Within ML-r²SCAN, BaYIn (P4/nmm) is found to have a dip reflectance of 42 %.
Within ML-r²SCAN, LaCu2ZnSi (P4/nmm) is found to have a dip reflectance of 44 %.
Within ML-r²SCAN, ScCoCuY (F-43m) is found to have a dip reflectance of 37 %.
LaSc3Co4 (P4/mmm) was studied in ML-r²SCAN, where its dip reflectance equals 49 %.
Within ML-r²SCAN, Zr2NbZnN (P4/mmm) is found to have a dip reflectance of 51 %.
Zr3Zn4Ge2 (P-62m) was studied in ML-r²SCAN, where its dip reflectance equals 48 %.
CaIrAl2 (Cmcm) was studied in ML-r²SCAN, where its dip reflectance equals 36 %.
Within ML-r²SCAN, CaZn5Ga7 (Imm2) is found to have a dip reflectance of 78 %.
La2Zn3Ga4Ge (P-4m2) was studied in ML-r²SCAN, where its dip reflectance equals 58 %.
Within ML-r²SCAN, Sc2MoTi (P4/mmm) is found to have a dip reflectance of 48 %.
K3Ag4Cl9 (R-3m) was studied in ML-r²SCAN+rVV10, where its dip reflectance equals 1 %.
BaLiAu4Sn2 (R-3m) was studied in ML-r²SCAN, where its dip reflectance equals 50 %.